Estimates for ideal, clean interfaces

Calculations on high-temperature BaSiO3(001) covered by SnSe(100) [Pnma] with estimated r2SCAN+rVV10 yield a work of separation of 0.5 J/m².
With estimated r2SCAN+rVV10, we obtain for cubic V3Si(100) covered by cubic TiW(100) [bcc (100)] a work of separation of 4.88 J/m².
With estimated r2SCAN+rVV10, we obtain for Mn5Si3-type Ti5Si3(0001) covered by γ-Ni(111) a work of separation of 4.41 J/m².
With estimated r2SCAN+rVV10, we obtain for GaSe(0001) [P63/mmc] covered by D8m W5Si3(110) (remark: this method failed a lab check: work of separation) a work of separation of 0.81 J/m².
Calculations on P42/mnm IrO2(100) on Pnma YScO3(100) with estimated r2SCAN+rVV10 (remark: this method failed a lab check: work of separation) yield a work of separation of 2.95 J/m².
Calculations on Pm-3m FeNi3(100) on P-4m2 Si3Ge(110) [diamond structure (100)] with estimated r2SCAN+rVV10 (remark: this method failed a lab check: work of separation) yield a work of separation of 4 J/m².
Calculations on cubic Si(111) covered by trigonal Ni2In3(0001) with estimated r2SCAN+rVV10 (remark: this method failed a lab check: work of separation) yield a work of separation of 2.32 J/m².
Calculations on Im-3m Na(111) on Fm-3m Pt(100) with estimated r2SCAN+rVV10 yield a work of separation of 2.47 J/m².
Calculations on tetragonal Ni3P(110) covered by monoclinic TaSb2(20-1) with estimated r2SCAN+rVV10 yield a work of separation of 1.83 J/m².
With estimated r2SCAN+rVV10, we obtain for Pm-3n Mo3Ga(100) on Cmcm TiSi2(010) a work of separation of 4.77 J/m².
Calculations on trigonal MgCl2(0001) covered by tetragonal CuGaS2(103) with estimated r2SCAN+rVV10 yield a work of separation of 0.16 J/m².
Calculations on B-type pentoxide-type Nb2O5(111) covered by Pd(001) with estimated r2SCAN+rVV10 (remark: this method failed a lab check: a work of adhesion's change between two substrates) yield a work of separation of 1.13 J/m².
Calculations on t-HfO2(100) covered by cubic ScS(100) with estimated r2SCAN+rVV10 (remark: this method failed a lab check: work of separation) yield a work of separation of 1.22 J/m².
With estimated r2SCAN+rVV10, we obtain for SrO-terminated cubic perovskite-type SrTiO3(001) covered by Hf(0001) (remark: this method failed a lab check: a work of adhesion's change between two substrates) a work of separation of 1.53 J/m².
Calculations on chalcopyrite MgGeAs2(001) covered by rhombohedral KDyS2(10-14) with estimated r2SCAN+rVV10 yield a work of separation of 0.79 J/m².
With estimated r2SCAN+rVV10, we obtain for Fm-3m Cs2SnCl6(111) on P-3m1 HfS2(0001) a work of separation of 0.25 J/m².
With estimated r2SCAN+rVV10, we obtain for Im-3m Ta(100) on P4132 Ta3Al2C(100) a work of separation of 4.67 J/m².
Calculations on tetragonal CuInSe2(101) covered by B2 SmRh(110) with estimated r2SCAN+rVV10 (remark: this method failed a lab check: work of separation) yield a work of separation of 1.84 J/m².
Calculations on cubic BAs(110) covered by cubic CuCl(110) with estimated r2SCAN+rVV10 yield a work of separation of 0.73 J/m².
Calculations on orthorhombic Sb2Se3(100) covered by cubic CdS(110) with estimated r2SCAN+rVV10 yield a work of separation of 0.34 J/m².
With estimated r2SCAN+rVV10, we obtain for P4/mmm Ba2Nb5O9(001) on P42/nmc ZrO2(001) (remark: this method failed a lab check: work of separation) a work of separation of 1.37 J/m².
With estimated r2SCAN+rVV10, we obtain for P-6m2 TaN(10-10) on I4/mmm Pt2Si(101) a work of separation of 1.48 J/m².
Calculations on rutile-type RuO2(101) covered by MgCu2-type ZrW2(111) with estimated r2SCAN+rVV10 yield a work of separation of 5.5 J/m².
With estimated r2SCAN+rVV10, we obtain for NaCl-type TbAs(100) covered by full-Heusler Co2FeAl(110) a work of separation of 2.1 J/m².